Estimates from a network trained on simulations for materials that may not exist

When Sr2Os5Sn3 (C2/c) is calculated with ML-HSE06, the predicted VBM–CBM gap is 0.00 eV.